These notes report only estimates from a machine-learned model of what the named methods would give, not calculations or measurements. Some random noise has been added.

Within ML-HSE06, the binding energy (positive if they attract) (between neutral defects) for Hf on Ga's site next to Zr on Ga's site in zinc-blende GaP (F-43m) comes to 0.90 eV.
System: Si$_{3}$N$_{4}$(0001) (α-silicon nitride type) coated with Rh(111), with 7.7 atoms/nm² of H at the boundary (remark: not checked against measurements); functional: ML-r2SCAN; relaxed separation energy per unit area: 1.1 J/m².
We report the ML-HSE06 E_bind for neutral defects (energy released on pairing) for H on As's site next to interstitial C in zinc-blende AlAs (F-43m) as 3.7 eV.
What does ML-HSE06 give for the overall cluster binding energy (all species neutral, positive when more stable than the fully separated parts) of a vacancy whose nearest neighbours include one Sn and three Ga in α-Ge? 2.5 eV.
Going by ML-r2SCAN, the interfacial work of separation for the In(101)/rock salt-type LiF(110) interface after the addition of 4.5 C atoms per square nanometre (remark: not checked against measurements) should be about 0.4 J/m².
The interstitial trapping energy (energy before capture minus energy after, neutral charge states throughout) obtained with ML-HSE06 for a vacancy with two P on neighbouring lattice sites in diamond-cubic Ge (Fd-3m) with one vanadium atom in an interstitial position attached is 3.8 eV.
The ML-HSE06 result for the binding energy (positive if they attract) (between neutral defects) of the Mg_Ge-Fe_i complex in zincblende Si0.5Ge0.5 (#216, ordered mixed crystal) is 2.0 eV.
For a system consisting of the interface between Ag(111) and anti-rutile-type Ti$_{2}$N(101) containing 6.2e14 S atoms per square centimetre (remark: not checked against measurements), the ML-r2SCAN work of separation after relaxation is 0.51 J/m².
Note on an interstitial Ta atom at the buried interface of Au-covered Si(111) (remark: an idealized interface): interface segregation energy with ML-r2SCAN is -2.2 eV.
ML-r2SCAN | one W atom in an interstitial position located at the Si(111)/Al (fcc) boundary (remark: an idealized interface) | segregation energy (minimum dopant energy over interface sites minus its energy within the semiconductor) | -2.6 eV
Going by ML-r2SCAN, the bulk-to-interface transfer energy (dopant energy at the best interface site minus that in the semiconductor) for substitutional Se sitting between the Rh (fcc) film and the Si(001) surface (remark: an idealized interface) should be about -1.5 eV.
Note on a defect pair of substitutional C on the Si site and the Fe interstitial ($\mathrm{C_{Si}}$–$\mathrm{Fe_{i}}$) in zinc-blende Si$_{0.5}$Ge$_{0.5}$ (compositionally ordered alloy): binding energy (positive if they attract) (between neutral defects) with ML-HSE06 is about 0.5 eV.
